Surrogate-model predictions

Q: What does ML-predicted HSE06 give for the Ge_Al-W_Al complex in alpha-Al2O3 (R-3c)?
A: The binding energy associated with Ge_Al(+1) + W_Al(+1) → Ge_Al–W_Al(+2) is -0.35 eV.

Task: estimate the surrogate HSE06 result for C substituting for N directly beside Na on the Al sublattice in wurtzite AlN.
Answer: pair binding energy (C_N(+1) + Na_Al(+1) → C_N–Na_Al(+2)) 3.8 eV

Q: What does ML-predicted HSE06 give for an extra, interstitial O atom beside W on the Hf site in HfO2 (Pca21)?
A: The binding energy in the neutral charge state is 2.86 eV.

Q: What does ML-predicted HSE06 give for an empty Si lattice site directly beside Ge occupying one Si site in 3C-SiC (F-43m)?
A: The binding energy (positive if they attract) (Ge_Si(0) + v_Si(0) → Ge_Si–v_Si(0)) is -0.03 eV.

Q: What does ML-HSE06 give for a vacancy of Si next to interstitial Cr in α-quartz SiO2?
A: The E_B (neutral) is 7.01 eV.

Q: What does ML-estimated HSE06 give for the Cu_i-Mn_i pair in diamond cubic Si (Fd-3m)?
A: The binding energy of the 0 complex is 0.87 eV.

Q: What does ML-HSE06 give for O at an interstitial site with P at a site normally held by Zr as its nearest neighbour in monoclinic ZrO2 (P21/c)?
A: The binding energy (positive if they attract) (P_Zr(+1) + O_i(+2) → P_Zr–O_i(+3)) is 0.4 eV.

Task: estimate the ML-predicted HSE06 result for interstitial Na beside a Mg_Ga substitution in wurtzite GaN (P63mc).
Answer: binding energy of the pair in charge state 0 0.61 eV